Values estimated by a neural network for possibly hypothetical materials:

With ML-DFT-r2SCAN, we obtain for rhombohedral Sr3In2GaPd2Pt4 [R3m] a density of 9.6 g/cm³.